Surrogate-model predictions

NiAl(110) on top of W2C(101) (ζ-Fe2N type) / ML-r²SCAN+rVV10 (remark: this method has passed no lab check, and failed one on pairs that react) / work of separation 3.16 J/m²
film of NbIr3(100) on cubic ZnS(100) / ML-r²SCAN+rVV10 (remark: this method failed a lab check: work of separation) / work of separation 2.88 J/m²
film of Pd2Ge(10-10) on Fe(110) / ML-r²SCAN+rVV10 / work of separation 3.67 J/m²
film of ZrTe2(0001) on Ru(10-10) / ML-r²SCAN+rVV10 / work of separation 1.75 J/m²